Predictions of a model fitted to DFT for known or invented materials.

At the ML-r2SCAN+rVV10 with HSE06 band edges level, hexagonal SrAg5(10-10)/tetragonal CuInSe2(101) (remark: this method failed a lab check) shows a Schottky barrier to the conduction band of 0.0 eV.